formula & symmetry & functional & largest magnetic moment from the spin density integrated over an atomic sphere [Bohr magnetons] \\
\hline
Na2Cu2O(SO4)2 & P42/m & ML-r2SCAN+U & 0.66 \\
Co21Ga2C6 & Fm-3m & ML-DFT (r2SCAN) & 1.83 \\
Mo2Mn3Tc & R-3m & ML-DFT (r2SCAN) & 2.85 \\
SrCr2AsN2 & P-1 & ML-DFT (r2SCAN) & 1.96 \\
Li4V6Cu2Te3S9 & Pm & ML-DFT (r2SCAN) & 1.67 \\
ThMn6GaGe5 & Amm2 & ML-DFT (r2SCAN) & 3.41 \\
GdGaBi & F-43m & ML-r2SCAN+rVV10 & 7.09 \\
CrCo2 & Immm & ML-DFT (r2SCAN) & 2.13 \\